Calculated results with some random noise added

formula, system, functional, remark, result
zinc-blende silicon carbide, N–vacancy complex (N(C)–V(Si)), approximate HSE, v_Si can rearrange into a lower defect, binding energy (positive if they attract) (N_C(+1) + v_Si(-1) → N_C–v_Si(0)) 1.89 eV
hexagonal gallium nitride, Al–Sc complex (Al(Ga)–Sc(Ga)), approximate HSE, -, binding energy (positive if they attract) (Fermi level at the valence band's top) 0.32 eV